Estimates for ideal, clean interfaces

Task: estimate the surrogate r2SCAN+rVV10 result for I4₁/amd WB (001)/P4₂/mnm MgH₂ (110) (remark: this method failed a lab check: work of separation).
Answer: W_sep 1.87 J m⁻²